Machine-learning estimates, not calculations

At the estimated HSE06 level, a Ga(O)-S(O) pair in rutile titanium dioxide (P42/mnm) shows a binding energy (isolated defects minus complex) for Ga(O)^5+ + S(O)^0 -> (Ga(O)-S(O))^5+ of 0.65 eV. According to surrogate HSE06, a Be(Si)-P(Hf) pair in zircon-type hafnium silicate has a binding energy (isolated defects minus complex) for Be(Si)^2- + P(Hf)^3- -> (Be(Si)-P(Hf))^5- of -1.56 eV. According to surrogate HSE06, a Mg(Mo)-Na(Mo) pair in 2H-molybdenum disulfide (remark: shallow levels aren't counted) has a (-/2-) thermodynamic transition level above the valence band edge of 0.84 eV. At the ML-r²SCAN level, the germanium–vacancy pair moving on the carbon sublattice in titanium carbide (Fm-3m) (rock-salt) shows a migration barrier of 4.6 eV. At the surrogate HSE06 level, Bi on Ge's site next to interstitial O in zinc-blende SiGe (F-43m) (an ordered alloy) shows a binding energy (isolated defects minus complex) for EF at the VBM of 0.03 eV. At the ML-predicted r²SCAN level, the fluorine–vacancy pair moving on the carbon sublattice in tantalum carbide (Fm-3m) (rock-salt) shows a migration barrier of 2.83 eV. According to ML-HSE06, a S(O)-Sc(Mg) pair in rock-salt magnesium oxide has a binding energy (isolated defects minus complex) for S(O)^0 + Sc(Mg)^0 -> (S(O)-Sc(Mg))^0 of 0.2 eV. According to surrogate r²SCAN, Sb migration by the interstitial mechanism in LiTaO3 (R3c) (rhombohedral, charge +3) has a migration barrier of 1.79 eV.